Machine-learning estimates, not calculations

According to estimated r2SCAN+rVV10, Bi (011̄2) (R3̄m)/Si (110) (Fd3̄m) (remark: this method failed a lab check: work of separation) has a separation work of 1.49 J m⁻².
At the estimated r2SCAN+rVV10 level, MgTe₂ (110) (Pa3̄)/ZrS₃ (001) (P2₁/m) shows a separation work of 0.21 J m⁻².
According to estimated r2SCAN+rVV10, ScAlN₂ (010) (Pmc2₁) [wurtzite (10-10)]/Cu₂SiSe₃ (010) (Cc) has a separation work of 1.28 J m⁻².
According to estimated r2SCAN+rVV10, Pm-3m LaSn3(110) on P63/mmc Ru(0001) has a separation work of 2.75 J m⁻².